Predictions of a model fitted to DFT for materials that may not exist (not first-principles results):

Ca2MgWO6 [P21/c], Li on Ca's site
functional: ML-r2SCAN with HSE06 band edges
remark: further charges may be stable
(0/1-) thermodynamic transition level above the valence band edge: 1.23 eV

NaTaO₃–LaGaO₃ heterointerface, pseudomorphic on SrTiO₃(001)
functional: an ML model of a dielectric-dependent hybrid + spin-orbit coupling
remark: this method failed a lab check
VBM of the first layer relative to the second layer: -0.22 eV

lanthanum tantalate [P2₁/c], Zr at the Ta position (ZrTa), at the chemical potential limit most favorable to the defect
functional: ML-r2SCAN with HSE06 band edges
remark: further charges may be stable
energy of defect formation with the Fermi level at the gap centre: 0.07 eV

Al2 Ba1 Hf1 O6 [C2]
functional: ML-DFT (r2SCAN)
estimated Eg: 4.92 eV

Ba2 Ru1 Zn6 [P3̄m1]
functional: ML-DFT (r2SCAN)
intraband plasma frequency: 3.19 eV

a-Si-Sc-O-N (cation ratio Si:Sc = 57:43, N/(N+O) = 0.22)
functional: ML-hybrid DFT (HSE06)
remark: a learned potential made the glass
estimated band gap Eg including band-tail states: 4.41 eV

Li7 Nb7 O24 W1 [R3]
functional: ML-DFT (r2SCAN)
effective mass of electrons: 3.4 m_e

Al2 Cu1 Li5 [R3̄m], (0001)-oriented surface
functional: ML-DFT (r2SCAN)
workfunction: 2.77 eV

Cs2Mg4Zn5Cd2S12 [P-1]
functional: ML-DFT (r2SCAN)
remark: without LO-TO splitting
maximum zone-center phonon frequency (no LO-TO splitting): 394 cm^-1

film of Al (111) on MgCO₃ (101̄4) (calcite type)
functional: ML-r2SCAN+rVV10
remark: this method failed a lab check
work of separation W_sep: 0.34 J m⁻²

N4 Sc6 Zn1 [I4/mmm], (112)-oriented surface
functional: ML-DFT (r2SCAN)
surface formation energy: 1.45 J m⁻²

In₀.₅₆₂₅Ga₀.₄₃₇₅As₀.₁₂₅P₀.₈₇₅–AlGaAs (Al fraction 0.5) heterointerface, pseudomorphic on GaAs(001)
functional: ML-HSE06 + spin-orbit coupling
remark: this method failed a lab check
CBM of the second layer relative to the first layer: 0.35 eV

KLiWO4·H2O [Pbca]
functional: ML-hybrid DFT (HSE06)
estimated Eg: 6.81 eV

Be1 O3 Si1 [R3̄c]
functional: ML-DFT (r2SCAN)
effective mass of electrons: 0.56 m_e

Ba5Ge2N6 [C2/c], Sm on Ge's site
functional: an ML model of the study of a defect (r2SCAN, against HSE06's band edges)
remark: further charges may be stable
defect formation energy E_f (EF at midgap, most favorable chemical potentials): 2.36 eV

MgCl₂ (0001)/Ba₂PCl (101̄4)
functional: ML-r2SCAN+rVV10
remark: this method failed a lab check
work of separation W_sep: 0.21 J m⁻²